Formula; Symmetry; Theory; Real part of the dielectric function at 633 nm
Se3RhPd2Al3; P-62m, hexagonal; ML-r²SCAN; 2.6
Ag3Zn4P2; C2/m; ML-r²SCAN; 7.0
La5MgCu6; Immm, orthorhombic; ML-r²SCAN; -4.7
MgGeCoRu; F-43m, cubic; ML-r²SCAN; -2.8
BaHf2Zn4Cu4Sn5; R-3m, rhombohedral; ML-r²SCAN; 4.8
ScPd4Au; Pmmn, orthorhombic; ML-r²SCAN; 1.2
LuSc4SnSe5; Pna21; ML-r²SCAN+rVV10; 6.1
MnCr2FeRh12; P-6, hexagonal; ML-r²SCAN; -18.9
Au6KGa; P-6m2, hexagonal; ML-r²SCAN; -10.5
Sc4SiTeSe2; P2/m, monoclinic; ML-r²SCAN+rVV10; 3.8
LaPd3Zr9; C2/m, monoclinic; ML-r²SCAN; -5.6
CaPt2InGe; I-4m2, tetragonal; ML-r²SCAN; -9.4